Properties predicted by machine learning for materials that may not exist:

With ML-r2SCAN+SOC, we obtain for Na3Ce2AgSe6 (C2/m, #12) a spin-splitting energy ΔE (VB) of 0.0 meV. With ML-r2SCAN+rVV10, we obtain for C10H8CoN2S2 (C2/c, #15) a hole density-of-states effective mass of 9 m_0. With ML-r²SCAN, we obtain for Hf2ZrScC (Cmcm, #63) an interband part of Im ε(ω) at a photon energy of 1.5 eV of 20. With ML-r²SCAN, we obtain for BaSrY4O8 (Pmc21, #26) a band gap pressure coefficient of -1 meV/GPa.